Machine-learning estimates, not calculations

Compound, Space group, System, Theory, Remark, Result
bixbyite In2O3, Ia-3, Na at an interstitial site directly beside a single N interstitial, ML-predicted HSE06, shallow levels aren't counted, thermodynamic charge transition level (+2/+1) from the valence band 1.62 eV
alpha-Al2O3, R-3c, Ge on the Al sublattice in the first coordination shell of Be at an interstitial site, surrogate HSE06, shallow levels aren't counted, ε(+3/+1) − E_V 4.03 eV
monoclinic HfO2, -, Al on Hf's site next to Mn on Hf's site, ML-predicted HSE06, shallow levels aren't counted, +2/+1 charge-state transition energy above the VBM 0.39 eV
hexagonal La2O3, -, Y_La substitution beside a Ta_La substitution, ML-HSE06, -, energy released by the reaction Ta_La(0) + Y_La(0) → Ta_La–Y_La(0) 0.17 eV
bulk 2H-MoS2, -, complex of substitutional Mg on the Mo site and interstitial Ni at nearest-neighbour separation, ML-estimated HSE06, -, "binding energy, neutral complex from neutral partners 1.69 eV"
4H-SiC, -, 1NN complex of the Li_i defect with F occupying one C site, surrogate HSE06, shallow levels aren't counted, thermodynamic charge transition level (+1/0) from the valence band 2.25 eV
wurtzite BeO, -, "interstitially diffusing Zr, q = +4", ML-predicted r2SCAN, -, long-range migration barrier 2.8 eV
Y2O3, Ia-3, "Ge_int in charge state +2, bixbyite", surrogate r2SCAN, -, activation energy for migration 1.5 eV